## La3Rh2Ge7 (space group Cmmm)
ML-DFT (r2SCAN) results
estimated electronic band gap: 0.00 eV

## amorphous SiO2/HfO2 interface modified by an oxide layer of 75 at.% Ge and 25 at.% Na on a cation basis
ML-DFT (r2SCAN) results
remark: a learned potential made the glass; this method failed a lab check; the HfO2 is largely crystalline
threshold voltage shift: -0.555 V

## interface of Ge0.34375Si0.65625 with Si0.46875Ge0.4375Sn0.09375 (substrate: Si(110))
ML-HSE06+SOC results
remark: this method failed a lab check
electron barrier from the first layer into the second layer: -0.20 eV

## Ta2Os (space group #139)
ML-DFT (PBEsol) results
ρ(300 K): 13.2 μΩ cm

## GdSc2O6 (space group #12)
ML-r2SCAN+rVV10 results
B0: 151 GPa

## Rh (001)/Li2SiO3 (100) (lithium metasilicate type) interface
ML-r2SCAN+rVV10 with HSE06 band edges results
electron Schottky barrier: 3.35 eV

## interface of KTaO3 with NaSbO3 (substrate: YScO3(001))
an ML model of a dielectric-dependent hybrid+SOC results
remark: this method failed a lab check
electron barrier from the first layer into the second layer: -1.17 eV

## In0.3125Ga0.6875As0.5625Sb0.4375/AlAs on GaAs(110)
ML-HSE06+SOC results
remark: this method failed a lab check
electron barrier from the first layer into the second layer: 0.26 eV

## technetium in aluminum at 650 K
ML-DFT (r2SCAN) results
Gibbs energy of GB segregation: -0.27 eV

## glassy Si0.97Zr0.03O0.58N0.947
ML-DFT (r2SCAN) results
remark: a learned potential made the glass
static dielectric constant: 7.23

## amorphous SiO2/HfO2 interface modified by an oxide layer of 75 at.% Ta and 25 at.% Mo on a cation basis
ML-DFT (r2SCAN) results
remark: a learned potential made the glass; this method failed a lab check; the HfO2 is largely crystalline
threshold voltage shift: -0.286 V

## Ag2Ga2TeSe3 (space group #5), substitutional nitrogen impurity at the selenium site
ML-hybrid DFT (HSE06) results
remark: further charges may be stable
(0/-) charge transition level above the VBM: 0.04 eV

## Sm2CoGa3 (space group #25), (100) surface
ML-DFT (r2SCAN) results
surface energy γ: 1.32 J m-2

## CoAl2O4 (space group #15)
ML-r2SCAN+U and HSE06 results
static relative permittivity: 9.4

## Cu2MgSnTe4 (space group #121), substitutional lithium impurity at the magnesium site, in the growth that favours it most
ML-r2SCAN+rVV10 with HSE06 band edges results
remark: further charges may be stable
defect formation energy at mid-gap: 0.08 eV

## Lu2MgW5O18 (space group P42/mnm)
ML-DFT (r2SCAN) results
remark: without LO-TO splitting
highest-frequency Γ mode without LO–TO splitting: 954 cm-1